formula & space group & system & functional & heat-capacity-weighted anharmonic phonon linewidth as a percentage of frequency \\
\hline
Ba2ZnIrO6 & #225 & at 300 K & ML-DFT (r2SCAN) & 2.57 \\